formula & symmetry & system & functional & remark & result \\
\hline
Cs6 Ga3 K1 P6 Rb2 & Ibam & - & ML-r²SCAN+rVV10 & - & mean electron effective mass 0.4 m_e \\
Cmcm YSi(010) on Fd-3m C(110) & - & - & ML-r²SCAN+rVV10 with HSE06 band edges & this method failed a lab check & electron barrier 4.3 eV \\
Mg1 Pd4 Pt1 Zn1 & P4/mmm & - & ML-r2SCAN & - & shear modulus 49 GPa \\
interface of La$_{0.5}$Y$_{0.5}$ScO$_3$ with PbHf$_{0.5}$Ti$_{0.5}$O$_3$ on Ca$_{0.5}$Pb$_{0.5}$SnO$_3$(001) & - & - & an ML model of a dielectric-dependent hybrid with spin–orbit coupling & this method failed a lab check & hole barrier from the first layer into the second -1.0 eV \\
Er(HSO$_4$)$_3$-II & - & $\mathrm{Zr_{Er}}$ center & ML-HSE06 & further charges may be stable; 4f levels left out & transition level above valence band (+1/0) 4.8 eV \\
Cu2 S2 Sn1 Te1 & Imm2 & - & ML-PBEsol & - & formation energy -0.2 eV/atom \\
R-3m RbNdS2(10-14) on C2/c CaGa4O7(100) & - & - & ML-r²SCAN+rVV10 with HSE06 band edges & 4f levels left out & valence offset (film less substrate) 1.4 eV \\
CuPdCl6 & P-1 & at 300 K & ML-r²SCAN+rVV10 & - & isotopically pure lattice thermal conductivity 2.4 W/(m K) \\
I4/mcm TlInSe$_2$ (100)/F$\bar{4}$3m ZnTe (110) & - & - & ML-r²SCAN+rVV10 & this method failed a lab check & work of separation 0.3 J/m² \\
Cu3Mn & Pm-3m & - & ML-PBEsol with spin–orbit coupling & - & phonon-limited resistivity at 300 K 9 μΩ cm \\
strontium oxide & Fm$\bar{3}$m & $\mathrm{Y_{Sr}}$ center & ML-HSE06 & further charges may be stable & transition level above valence band (+1/0) 4.9 eV \\
Sr4RhAu & C2/c & - & ML-r2SCAN & - & formation energy -0.4 eV/atom \\